ML-r²SCAN gives Rh and Ru on each other's sites in HfRuRhGe (F-43m) (charge: 0) an energy to exchange two nearby atoms of -0.28 eV. ML-r²SCAN predicts that La and Sc on each other's sites in LaSc7O12 (C2/c) (charge: 0) has an energy to exchange two nearby atoms of 1.54 eV. ML-r²SCAN predicts that melt-quenched amorphous Zn36.1Al13.3O39.4N11.1 (remark: a learned potential made the glass) has a static dielectric constant of 11.6. ML-r2SCANh gives In2MoO6 (P42/mnm) an electronic permittivity of 5.30. ML-r²SCAN predicts that Sc3VC4 (Cmmm) has a predicted band gap of 0.00 eV. ML-HSE06 predicts that Ba2ScCl7 (P21/c) has a predicted band gap of 5.31 eV. ML-GGA-PBEsol predicts that CuIrO4 (C2/m) has a shear modulus of 66 GPa. ML-DD-RSH-CAM predicts that Fe on Zn's site in BaZn(BO3)F (P-6) (remark: further charges may be stable) has a transition level above valence band (+1/0) of 4.49 eV. ML-r2SCAN+rVV10 predicts that melt-quenched amorphous (Si0.44Zr0.29Hf0.27)O2 (remark: a learned potential made the glass) has a formation energy of -3.33 eV/atom. ML-HSE06 with spin–orbit coupling predicts that the InAs/In0.5625Ga0.4375As0.8125P0.1875 heterojunction, strained to InP (001) (remark: this method failed a lab check) has an electron barrier from the first layer into the second of 0.24 eV. ML-HSE06 predicts that the (210) surface of Zn2Sn2Sb3As (C2) (from the bulk band edges) has an ionization energy of 4.74 eV. ML-r2SCAN+rVV10 with HSE06 band edges predicts that CuZn(110)/GaN(11−20) (wurtzite structure) has an electron barrier of 1.37 eV.